1. SiO2(001) [I-42d] with a Na2S5(011) overlayer: ML-r2SCAN+rVV10 shortest film–substrate distance 2.00 Å
2. Rb2P3(111) with a Ti3AlN(111) overlayer: ML-r2SCAN+rVV10 shortest film–substrate distance 2.35 Å
3. Pd2B(110) with a SrBi2Ta2O9(100) overlayer, coincidence cell 2: ML-r2SCAN+rVV10 shortest film–substrate distance 1.87 Å
4. YN(100) with a PrMg(100) overlayer: ML-r2SCAN+rVV10 shortest film–substrate distance 2.44 Å
5. P4/mmm BaNb4O6(001) on I4/m CsAgO(110): ML-r2SCAN+rVV10 shortest film–substrate distance 2.09 Å
6. TaRu(101) with a BaCu4S3(010) overlayer: ML-r2SCAN+rVV10 shortest film–substrate distance 2.48 Å
7. ScAlN2(010) [wurtzite (10-10)] with an Ag2SO4(011) overlayer: ML-r2SCAN+rVV10 shortest film–substrate distance 2.09 Å
8. Cmcm FeAl6(001) on F-43m GaAs(100), fit 2: ML-r2SCAN+rVV10 shortest film–substrate distance 2.39 Å
9. I4/mcm Ta2B(001) on P4/mmm Sr2Nb5O9(001): ML-r2SCAN+rVV10 shortest film–substrate distance 2.19 Å
10. Pa-3 SrN2O6(110) on Fm-3m TiN(100): ML-r2SCAN+rVV10 shortest film–substrate distance 1.97 Å
11. Y4C5(100) with a LaBi(100) overlayer: ML-r2SCAN+rVV10 shortest film–substrate distance 2.64 Å
12. Si(110) with an AlN(10-10) overlayer: ML-r2SCAN+rVV10 shortest film–substrate distance 1.81 Å
13. KZnF3(110) with a SiC2N4(110) overlayer: ML-r2SCAN+rVV10 shortest film–substrate distance 1.65 Å
14. SrMg2As2(0001) with a HoTe(100) overlayer: ML-r2SCAN+rVV10 shortest film–substrate distance 2.86 Å
15. C2/m CuNbO3(110) on Fm-3m K2Pt(110), fit 2: ML-r2SCAN+rVV10 shortest film–substrate distance 2.35 Å
16. AgScO2(0001) with a CaCl2(010) overlayer, coincidence cell 3: ML-r2SCAN+rVV10 shortest film–substrate distance 2.39 Å
17. Cr3C2(001) with a Bi2O3(010) overlayer: ML-r2SCAN+rVV10 shortest film–substrate distance 1.80 Å
18. Cu(100) with a Ba3MgNb2O9(11-20) overlayer, coincidence cell 3: ML-r2SCAN+rVV10 shortest film–substrate distance 1.96 Å
19. PdGe(011) with a Ni3Si(110) overlayer: ML-r2SCAN+rVV10 shortest film–substrate distance 2.29 Å
20. Al(110) with a Co2AlSi2(01-11) overlayer: ML-r2SCAN+rVV10 shortest film–substrate distance 2.39 Å
21. KErTe2(10-14) with a RhF3(10-14) overlayer: ML-r2SCAN+rVV10 shortest film–substrate distance 2.13 Å
22. trigonal GeO2(10-11) with a Ni3B(001) overlayer: ML-r2SCAN+rVV10 shortest film–substrate distance 1.70 Å
23. ZrTe(10-10) with a Nb3Au(110) overlayer, coincidence cell 2: ML-r2SCAN+rVV10 shortest film–substrate distance 2.71 Å
24. ZnFe2O4(111) with an Au(100) overlayer: ML-r2SCAN+rVV10 shortest film–substrate distance 2.24 Å